Properties predicted by machine learning for materials that may not exist

ML-DFT-r2SCAN run on amorphous (SiO2)0.839(Al2O3)0.075(GeO2)0.086 (remark: a learned potential made the glass) finished: predicted gap with tail states = 4.7 eV
ML-DFT-r2SCAN run on β-Ga2O3(001)–ZrIr2 interface finished: interfacial energy per unit area (γ_int) = 0.0 J m-2